# Estimates from a network trained on simulations for possibly hypothetical materials (not calculations)

We ran ML-r2SCAN meta-GGA on Ca2HfAu3 (P6_3/m) and found that its wavelength of the dip in reflectivity is 469 nm.

We ran ML-HSE06 hybrid DFT on Mg2CoO4 (Imma) and found that its n is 2.13.